ML estimates for materials that may not exist (not first-principles results).

Task: estimate the ML-r2SCAN meta-GGA result for intermetallic La4Sc2Al3Os6 (#71).
Answer: plasma frequency 2.63 eV

Q: What does an ML model of a dielectric-dependent hybrid+SOC give for β-Al1.5In0.5O3/β-Al1.25Ga0.75O3 on β-Ga2O3(−201) (remark: this method failed a lab check)?
A: The electron barrier from the first layer into the second is 0.02 eV.

Q: What does ML-HSE06 hybrid DFT give for As incorporated on the Se sublattice in beryllium selenide BeSe (#216) (remark: further charges may be stable)?
A: The transition level above valence band (0/-1) is 1.12 eV.

Task: estimate the ML-r2SCAN+rVV10 result for a (101) slab of potassium calcium cadmium phosphide K2CaCdP2 (#72).
Answer: surface energy 0.57 J/m²

Task: estimate the ML-HSE06 hybrid DFT result for a (20-1) slab of niobium selenide NbSe4 (#15) (from the bulk band edges).
Answer: ionization energy 4.92 eV

Q: What does ML-r2SCAN+rVV10 give for IrSi(101)/cubic ZnS(110) (remark: this method failed a lab check)?
A: The work of separation is 1.11 J/m².

Task: estimate the ML-r2SCAN+rVV10 result for amorphous Ta66Ga21Nb13 oxide (remark: a learned potential made the glass).
Answer: formation energy -2.83 eV/atom

Q: What does ML-r2SCAN meta-GGA give for intermetallic PdAu6Zn2 (#136)?
A: The formation energy is -0.18 eV per atom.

Task: estimate the ML-r2SCAN meta-GGA result for a neutral Ba vacancy in barium rhodium tin antimonide BaRhSn2Sb (#107) (Ba-rich).
Answer: formation energy 3.66 eV

Task: estimate the ML-r2SCAN with HSE06 band edges result for Nb6C5 deposited on BeTe(110) (remark: this method failed a lab check).
Answer: electron barrier 1.71 eV

Q: What does ML-r2SCAN meta-GGA give for Si7GeB28C3 (#6)?
A: The estimated band gap is 1.32 eV.

Task: estimate the ML-r2SCAN meta-GGA result for intermetallic PdNi2Bi9 (#123).
Answer: estimated band gap 0.00 eV

Task: estimate the ML-r2SCAN meta-GGA result for intermetallic MgFe2In6 (#12).
Answer: plasma frequency 3.39 eV

Task: estimate the ML-r2SCAN meta-GGA result for the zirconium sodium germanide Zr15NaGe16 (#8).
Answer: bulk modulus 119 GPa

Q: What does an ML model of the study of adsorption in HSE06+D4 (starting from r2SCAN's structures) give for a (001) slab of thorium iron germanide Th3Fe4Ge4 (#71)?
A: The adsorption energy of F by HSE06+D4 is -2.74 eV.

Q: What does ML-r2SCAN meta-GGA give for Cu2InAl3 (P-4m2)?
A: The bulk modulus is 98 GPa.